By comparison, the ML-estimated zero-frequency dielectric constant of Sr₁.₉Ba₀.₁BiNbNd₀.₀₃₆O₆.₀₅₄ is 34. By comparison, the ML-estimated band gap of RbPr₁.₁₉Bi₀.₈₁CuSe₄ is 1.0 eV. By comparison, the ML-estimated work function of C1 Ge1 Hf2 is 4.35 eV. By comparison, the ML-estimated band gap of Pb₀.₈₃Sn₀.₃Se₀.₇Te₀.₁₇ is 0.20 eV. By comparison, the ML-estimated zero-frequency dielectric constant of Ca1 Mn3 S6 Sb10 Te16 is 36. By comparison, the ML-estimated Hill shear modulus of Al1 Ru2 Zn2 is 71 GPa. By comparison, the ML-estimated Young modulus of Al1 B2 Li2 is 145 GPa. By comparison, the ML-estimated formation energy of Er1 Ge1 Pd2 is -1.0 eV per atom.